Estimated by a model fitted to DFT

Task: estimate the ML-predicted HSE06 result for the In_Si-Pd_Si pair in diamond cubic Si (space group Fd-3m) (remark: shallow levels aren't counted).
Answer: transition level above valence band (+1/0) 0.45 eV

Task: estimate the ML-HSE06 result for substitutional In on the Zn site as a nearest neighbour of the Mn_i defect in zinc-blende ZnS (remark: shallow levels aren't counted).
Answer: +2/+1 level relative to the VBM 2.11 eV

Q: What does surrogate HSE06 give for Co on C's site next to Ga on C's site in 4H-SiC (remark: shallow levels aren't counted)?
A: The transition level above valence band (+2/+1) is 0.82 eV.

Task: estimate the estimated HSE06 result for Ag at a Ti site next to I on the O site in rutile TiO2 (space group P42/mnm) (remark: shallow levels aren't counted).
Answer: ε(0/-2) above the valence band maximum 1.21 eV

Task: estimate the ML-HSE06 result for Ga substituting for Ge paired with the K-on-Ge substitution at nearest-neighbour distance in α-quartz GeO2 (space group P3121) (remark: shallow levels aren't counted).
Answer: transition level above valence band (-3/-4) 4.22 eV

Task: estimate the estimated HSE06 result for interstitial K next to interstitial N in monoclinic HfO2 (remark: shallow levels aren't counted).
Answer: +3/+2 charge-state transition energy above the VBM 1.79 eV

Task: estimate the estimated HSE06 result for substitutional Li on the Si site adjacent to substitutional O on the N site in orthorhombic Si2N2O (remark: shallow levels aren't counted).
Answer: transition level above valence band (+1/0) 0.53 eV

Task: estimate the surrogate HSE06 result for the F_O-O_i complex in monoclinic ZrO2 (space group P21/c) (remark: shallow levels aren't counted).
Answer: transition level for +2/+1 relative to the VBM 0.73 eV

Task: estimate the ML-estimated HSE06 result for an Y atom occupying a Ga site beside W in place of one Ga atom in zinc-blende GaAs (remark: shallow levels aren't counted).
Answer: transition level above valence band (+1/0) 1.01 eV

Task: estimate the surrogate HSE06 result for Cl at an O site paired with a C interstitial in wurtzite ZnO (space group P63mc) (remark: shallow levels aren't counted).
Answer: ε(+2/+1) referenced to the valence band edge 1.1 eV

Q: What does ML-HSE06 give for Lu occupying one Al site immediately neighbouring substitutional Fe on the Al site in α-Al2O3 (space group R-3c) (remark: shallow levels aren't counted)?
A: The transition level for +2/+1 relative to the VBM is 0.49 eV.

Task: estimate the ML-HSE06 result for a vacant indium site beside tungsten in place of one indium atom in ZB InP (remark: shallow levels aren't counted).
Answer: ε(+1/0) above the valence band maximum 0.26 eV

Q: What does ML-estimated HSE06 give for arsenic replacing a tin atom beside an aluminum atom occupying a tin site in rutile SnO2 (remark: shallow levels aren't counted)?
A: The location of ε(+1/0) above the valence band edge is 0.52 eV.

Task: estimate the surrogate HSE06 result for the first-neighbour pair formed by W occupying one Ga site and Li occupying one Ga site in monoclinic Ga2O3 (remark: shallow levels aren't counted).
Answer: 0/-1 ionization level above the VBM 3.25 eV

Task: estimate the surrogate HSE06 result for tellurium replacing an oxygen atom beside substitutional iodine on the oxygen sublattice in Hf0.5Zr0.5O2 in hafnia's polar orthorhombic form, with Hf and Zr in alternate (001) planes (remark: shallow levels aren't counted).
Answer: position of the +7/+5 level above the VBM 0.71 eV

Q: What does ML-estimated HSE06 give for Fe occupying one Al site and Fe occupying one Al site side by side in wurtzite AlN (space group P63mc) (remark: shallow levels aren't counted)?
A: The transition level above valence band (+1/0) is 0.33 eV.

Task: estimate the ML-estimated HSE06 result for W at a site normally held by Al immediately neighbouring a single Zr atom replacing Al in zinc-blende AlAs (remark: shallow levels aren't counted).
Answer: thermodynamic 0/-1 level above the valence band 2 eV

Task: estimate the surrogate HSE06 result for a vacancy of O next to interstitial Na in hexagonal La2O3 (space group P-3m1) (remark: shallow levels aren't counted).
Answer: transition level above valence band (+3/+2) 3.58 eV

Task: estimate the estimated HSE06 result for the nearest-neighbour pair of one Ge atom in place of a host B atom and Se at a site normally held by N in h-BN (space group P63/mmc) (remark: shallow levels aren't counted).
Answer: +1/0 ionization level above the VBM 1.79 eV

Q: What does surrogate HSE06 give for the Ga_S-N_S pair in 2H-MoS2 (space group P63/mmc) (remark: shallow levels aren't counted)?
A: The transition level above valence band (-1/-2) is 1.18 eV.

Q: What does ML-predicted HSE06 give for a complex of a V_Si vacancy and a Na atom at an interstitial site in quartz (SiO2) (space group P3221) (remark: shallow levels aren't counted)?
A: The thermodynamic charge transition level (-1/-2) from the valence band is 4.41 eV.

Task: estimate the ML-estimated HSE06 result for F substituting for C immediately neighbouring an extra F atom between lattice sites in diamond (remark: shallow levels aren't counted).
Answer: -1/-2 thermodynamic level (from VBM) 4.79 eV

Q: What does estimated HSE06 give for Be on Ge's site next to vanadium (V, which isn't a vacancy) on Ge's site in zinc-blende SiGe (space group F-43m) (an ordered alloy) (remark: shallow levels aren't counted)?
A: The transition level ε(-/3-) measured from the VBM is 1.07 eV.

Q: What does surrogate HSE06 give for Ta on Al's site next to interstitial Be in rhombohedral LaAlO3 (space group R-3c) (remark: shallow levels aren't counted)?
A: The +2/+1 charge-state transition energy above the VBM is 4.33 eV.